Approximate values from a learned model for possibly hypothetical materials (not first-principles results)

P-3m1 BaMg2As2(0001)/I41/amd Mg2NF(001) by ML-r2SCAN+rVV10 -> shortest interatomic distance across the interface 2.1 Å
Fm-3m Ag(111) on Fm-3m VN(100) by ML-r2SCAN+rVV10 -> shortest interatomic distance across the interface 2.4 Å
Fm-3m PbF2(110)/Fm-3m CaF2(111), fit 2 by ML-r2SCAN+rVV10 -> shortest interatomic distance across the interface 2.4 Å
R-3m KPrO2(10-14) on Fd-3m Si(110), fit 3 by ML-r2SCAN+rVV10 -> shortest interatomic distance across the interface 1.6 Å
Fm-3m TiN(100) on Pbcn MgTe2O5(010) by ML-r2SCAN+rVV10 -> shortest interatomic distance across the interface 1.9 Å
C2/c BiVO4(010)/P42/mnm MgF2(100) by ML-r2SCAN+rVV10 -> shortest interatomic distance across the interface 2.1 Å
F-43m BN(110) on P63/mmc CuAlO2(10-10) by ML-r2SCAN+rVV10 -> shortest interatomic distance across the interface 1.5 Å
R-3m Bi4Te3(10-14) on Ia-3 Ho2O3(100) by ML-r2SCAN+rVV10 -> shortest interatomic distance across the interface 2.1 Å
Pmmn CuTe(001)/Fm-3m PbTe(110) by ML-r2SCAN+rVV10 -> shortest interatomic distance across the interface 3.7 Å
Fm-3m Rh(110) on Fm-3m NaCl(100) by ML-r2SCAN+rVV10 -> shortest interatomic distance across the interface 2.6 Å
F-43m GaP(100)/Fm-3m RbBr(100) by ML-r2SCAN+rVV10 -> shortest interatomic distance across the interface 2.7 Å
P-6m2 WN(0001)/Pm-3m SrHg(100), fit 2 by ML-r2SCAN+rVV10 -> shortest interatomic distance across the interface 2.7 Å
P6/mmm VB2(10-12)/R-3m AgScO2(01-12), fit 2 by ML-r2SCAN+rVV10 -> shortest interatomic distance across the interface 1.8 Å
Cmcm CaSO4(100)/P21/c SrNb2O6(010) by ML-r2SCAN+rVV10 -> shortest interatomic distance across the interface 2.3 Å
C2/m In2Si2O7(110)/P-1 CaGe2O5(10-1) by ML-r2SCAN+rVV10 -> shortest interatomic distance across the interface 1.9 Å
Pnma Sr2Si(010)/Fd-3m MgRh2O4(100) by ML-r2SCAN+rVV10 -> shortest interatomic distance across the interface 2.2 Å
Pnma NiGe(101)/P42/mbc PdSe(100) by ML-r2SCAN+rVV10 -> shortest interatomic distance across the interface 2.3 Å
P6/mmm ScB2(0001) on Fm-3m GeTe(110) by ML-r2SCAN+rVV10 -> shortest interatomic distance across the interface 2.4 Å
Ia-3 La2O3(110) on R-3c LaAlO3(01-12), fit 3 by ML-r2SCAN+rVV10 -> shortest interatomic distance across the interface 2.2 Å
R-3 In6WO12(11-20) on Ia-3 Lu2O3(110) by ML-r2SCAN+rVV10 -> shortest interatomic distance across the interface 2.0 Å
P212121 BaGeO3(001)/P21/c LaVO4(010), fit 3 by ML-r2SCAN+rVV10 -> shortest interatomic distance across the interface 2.4 Å
I4/mmm OsAl2(001)/P3221 SiO2(10-11), fit 2 by ML-r2SCAN+rVV10 -> shortest interatomic distance across the interface 1.8 Å
Pm-3m ScAl3(100) on I-42d MgGeAs2(100) by ML-r2SCAN+rVV10 -> shortest interatomic distance across the interface 2.5 Å
Fm-3m RbCl(100)/Im-3m Li(110) by ML-r2SCAN+rVV10 -> shortest interatomic distance across the interface 2.4 Å